ML estimates (not simulated directly):

C18H26N4O10S2 in P-1 | ML-r2SCAN+rVV10 shifted to the HSE06 gap | optical birefringence (λ → ∞): 0.33
CaTi2O10As2 in No. 43 | ML-r2SCAN shifted to the HSE06 gap | optical birefringence (λ → ∞): 0.127
ordered Mg0.5Zn0.5CN2 in No. 122 | ML-r2SCAN shifted to the HSE06 gap | optical birefringence (λ → ∞): 0.44
TlK2SbCl6 in No. 146 | ML-r2SCAN shifted to the HSE06 gap + SOC | optical birefringence (λ → ∞): 0.0196
potassium manganese yttrium sulfide (KMnYS3) in No. 63 | ML-r2SCAN shifted to the HSE06 gap | optical birefringence (λ → ∞): 0.163
Sb14H15O22Te4Sc3 in No. 2 | ML-r2SCAN+rVV10 shifted to the HSE06 gap | optical birefringence (λ → ∞): 0.153
ordered Sr0.5Ca0.5WO4 in No. 119 | ML-r2SCAN shifted to the HSE06 gap | optical birefringence (λ → ∞): 0.094
C4H21AsO6 in P21/m | ML-r2SCAN+rVV10 shifted to the HSE06 gap | optical birefringence (λ → ∞): 0.0187